Estimates for ideal, clean interfaces

At the ML-predicted r2SCAN+rVV10 level, Fm-3m AcH$_2$ (110) grown on P6$_3$/mmc K$_3$Sb (10-10) (remark: this method failed a lab check: work of separation) shows an interface separation energy of 0.49 J m-2.
According to ML-predicted r2SCAN+rVV10, F-43m InSb (111)A grown on F-43m CdTe (111)A has an interface separation energy of 0.66 J m-2.
According to ML-predicted r2SCAN+rVV10, Pnma NiGe (101) grown on Fddd TiGe$_2$ (001) has an interface separation energy of 2.71 J m-2.
At the ML-predicted r2SCAN+rVV10 level, P6$_3$/mmc ScAl$_3$C$_3$ (0001) grown on P-3m1 Nd$_2$O$_3$ (0001) shows an interface separation energy of 1.66 J m-2.
At the ML-predicted r2SCAN+rVV10 level, Pt (111) on a C (001) (diamond structure) substrate (remark: this method failed its lab check) shows a work of interfacial separation per unit area of 4.13 J m-2.
According to ML-predicted r2SCAN+rVV10, P63/mcm Y5Ge3(0001) on F-43m GaSb(111)B (remark: this method failed a lab check: work of separation) has an interface separation energy of 2.13 J m-2.
At the ML-predicted r2SCAN+rVV10 level, I4/mmm TiAl$_3$ (101) grown on I-42d SiO$_2$ (100) (remark: this method failed a lab check: work of separation) shows an interface separation energy of 2.47 J m-2.
According to ML-predicted r2SCAN+rVV10, Pmmn Ag$_3$Sn (100) grown on Pm-3m NdHg (111) has an interface separation energy of 1.76 J m-2.
At the ML-predicted r2SCAN+rVV10 level, P4/mmm CuAu (101) grown on P4$_2$/mnm NiF$_2$ (101) (remark: this method failed a lab check: work of separation) shows an interface separation energy of 1.03 J m-2.
At the ML-predicted r2SCAN+rVV10 level, V (110) on a NiGe (011) (MnP structure) substrate (remark: this method has passed no lab check, and failed one on pairs that react) shows a work of interfacial separation per unit area of 3.81 J m-2.
At the ML-predicted r2SCAN+rVV10 level, F-43m ZnTe (110) grown on F-43m ErNiSb (110) shows an interface separation energy of 1.54 J m-2.
According to ML-predicted r2SCAN+rVV10, Pm-3m MgAu (111) grown on P-3m1 PtTe$_2$ (0001) has an interface separation energy of 0.94 J m-2.
According to ML-predicted r2SCAN+rVV10, Mg (0001) on a Ta$_2$C (01−11) (anti-CdI2 structure) substrate (remark: this method has passed no lab check, and failed one on pairs that react) has a work of interfacial separation per unit area of 2.49 J m-2.
According to ML-predicted r2SCAN+rVV10, Pm-3m Pd3Sn(111) on Pnnm OsP2(001) (remark: this method failed a lab check: work of separation) has an interface separation energy of 2.78 J m-2.
At the ML-predicted r2SCAN+rVV10 level, Pm-3m Mg3NF3(100) on I-4 ZnAl2Te4(100) shows an interface separation energy of 0.23 J m-2.
At the ML-predicted r2SCAN+rVV10 level, P4$_2$/mnm TaO$_2$ (100) grown on P4$_1$2$_1$2 TeO$_2$ (101) (remark: this method failed a lab check: work of separation) shows an interface separation energy of 2.01 J m-2.
At the ML-predicted r2SCAN+rVV10 level, P4/mmm FePt (001) grown on R-3m HgIn (11-20) shows an interface separation energy of 2.69 J m-2.
According to ML-predicted r2SCAN+rVV10, Fm-3m ThN(100) on P63/mmc Nb4AlC3(0001) has an interface separation energy of 2.38 J m-2.
At the ML-predicted r2SCAN+rVV10 level, R-3m RbTbS$_2$ (10-14) grown on Fm-3m NaBr (110) shows an interface separation energy of 0.43 J m-2.
At the ML-predicted r2SCAN+rVV10 level, Fd-3m LiZn (100) grown on I4/mcm W$_5$Si$_3$ (100) shows an interface separation energy of 2.4 J m-2.
According to ML-predicted r2SCAN+rVV10, C2/m CoGe (001) grown on Pnma Ir$_3$Si$_4$ (100) has an interface separation energy of 3.86 J m-2.
According to ML-predicted r2SCAN+rVV10, I4/mmm ZrH$_2$ (112) grown on Pnnm Pd$_2$B (101) has an interface separation energy of 3.09 J m-2.
At the ML-predicted r2SCAN+rVV10 level, P6/mmm YSi$_2$ (11-20) grown on F-43m ZnSe (111)A (remark: this method failed a lab check: work of separation) shows an interface separation energy of 0.92 J m-2.
At the ML-predicted r2SCAN+rVV10 level, Cmcm YGe3(010) on R-3m Sb(01-15) shows an interface separation energy of 1.55 J m-2.
According to ML-predicted r2SCAN+rVV10, I4/mcm Mo$_5$Ge$_3$ (100) grown on P4/mmm TiAl (101) has an interface separation energy of 2.8 J m-2.
At the ML-predicted r2SCAN+rVV10 level, C2/m CuAl (11-2) grown on Imm2 Cu$_2$SnTe$_3$ (010) shows an interface separation energy of 1.38 J m-2.
At the ML-predicted r2SCAN+rVV10 level, R-3m HgIn(10-14) on I-42d AgGaS2(101) (remark: this method failed a lab check: work of separation) shows an interface separation energy of 0.92 J m-2.
According to ML-predicted r2SCAN+rVV10, P-3m1 Ni$_2$In$_3$ (01-11) grown on I4/mmm MoSi$_2$ (101) has an interface separation energy of 2.23 J m-2.
According to ML-predicted r2SCAN+rVV10, Pm-3m LuMg (100) grown on Cmcm ZrSi$_2$ (021) has an interface separation energy of 2.94 J m-2.
According to ML-predicted r2SCAN+rVV10, Pm-3m TmIn$_3$ (111) grown on Pnma NiGe (011) has an interface separation energy of 2 J m-2.
According to ML-predicted r2SCAN+rVV10, Fm-3m CsH (110) grown on I4mm BaSrTi$_2$O$_6$ (100) [perovskite (110)] has an interface separation energy of 0.89 J m-2.
According to ML-predicted r2SCAN+rVV10, Rh (111) on an Al-ended LiAlO$_2$ (101) (γ-LiAlO2 structure) substrate (remark: this method failed a lab check: a work of adhesion's change between two substrates) has a work of interfacial separation per unit area of 1.56 J m-2.